Neural-network predictions for known or invented materials:

* Y₄C₂Cl₅ (space group Immm, orthorhombic): ML-r²SCAN bulk modulus B 41.8 GPa
* (010) Li₂ZnC₇ surface (space group Cmmm, orthorhombic): ML-r²SCAN WF 3.20 eV
* Sc₃GaC₂S (space group R3m, rhombohedral): ML-PBEsol bulk modulus B 122 GPa
* BTO (space group R3m, rhombohedral), neutral Ti vacancy (V_Ti), Ti-rich: ML-r²SCAN E_form 13.63 eV
* Nb₁₂Zn₃GaSi₅As₁₈ (space group Cmmm, orthorhombic): ML-r²SCAN electrical resistivity at 300 K 55 micro-ohm cm
* Ce5Sn3 (space group Fmmm): ML-r²SCAN free-carrier plasma frequency 1.51 eV
* In2PbS3 (space group P-1), neutral S vacancy, S-rich: ML-r2SCAN+rVV10 E_form 2.10 eV
* C2 BaTi2O5(10-1) on P-3m1 CaMg2N2(0001): ML-r2SCAN+rVV10 with HSE06 band edges valence band discontinuity ΔEv (positive if higher in BaTi₂O₅) -2.21 eV